{"formula": "MnMo on amorphous HfO2", "xc": "ML-r²SCAN", "remark": "a learned potential made the glass; this method failed a lab check", "effective metal work function [eV]": 3.92}
{"formula": "LiIrH2Cl8", "sg": "P-1", "xc": "ML-r2SCAN+rVV10", "electron effective mass [m_0]": 8.1}
{"formula": "nickel/gallium antimonide (001)", "xc": "ML-r²SCAN", "interface energy E_int [J/m²]": 0.66}
{"formula": "melt-quenched amorphous Si0.41Al0.28Sc0.23Ti0.08O1.163N0.388", "xc": "ML-HSE", "remark": "a learned potential made the glass", "estimated E_g including tail states [eV]": 3.73}
{"formula": "Y2MgMn2", "sg": "C2/c, No. 15", "xc": "ML-r²SCAN", "ħω_p [eV]": 1.68}
{"formula": "Tm2BTe", "sg": "Cmcm", "xc": "ML-r²SCAN", "formation energy [eV/atom]": -0.97}
{"formula": "AgCuMnF6", "sg": "P42nm", "case": "at 300 K", "xc": "ML-r2SCAN+rVV10", "κ_L (isotopically pure) [W m⁻¹ K⁻¹]": 1.51}
{"formula": "Ti4C3Bi", "sg": "I4/m, No. 87", "xc": "ML-r²SCAN", "estimated E_gap [eV]": 0.00}
{"formula": "(10-2) Rb2KPaS4 surface", "sg": "P2/m, No. 10", "case": "from the bulk band edges", "xc": "ML-r2SCAN+rVV10", "IP [eV]": 4.17}
{"formula": "bilayer SiP2S6", "xc": "ML-r2SCAN+rVV10", "remark": "this method failed a lab check", "ideal work of separation [J/m²]": 0.259}
{"formula": "junction between LaSc0.25Y0.75O3 and Sr0.5Pb0.5ZrO3 (substrate: AgTaO3(001))", "xc": "an ML model of a dielectric-dependent hybrid + spin-orbit coupling", "remark": "this method failed a lab check", "valence-band edge of LaSc0.25Y0.75O3 above that of Sr0.5Pb0.5ZrO3 [eV]": -0.84}
{"formula": "Ga2TcO5", "sg": "P4/n", "case": "neutral Tc vacancy, Tc-rich", "xc": "ML-r²SCAN", "E_f [eV]": 6.25}
{"formula": "CaCuAs", "sg": "P6_3/mmc, No. 194", "case": "nickel substituting for copper", "xc": "ML-HSE", "remark": "further charges may be stable", "transition level ε(+/0) measured from the VBM [eV]": 0.01}
{"formula": "melt-quenched amorphous (SnO2)0.839(ZnO)0.086(Y2O3)0.043(In2O3)0.032", "xc": "ML-r²SCAN", "remark": "a learned potential made the glass", "static k value": 15.0}
{"formula": "Y2Ru3Ga4", "sg": "C2/c, No. 15", "xc": "ML-r²SCAN", "ħω_p [eV]": 2.09}
{"formula": "Ba3Mn2Ge4O14", "sg": "P-4m2, No. 115", "xc": "ML-r2SCAN+U", "electron effective mass [m_0]": 3.9}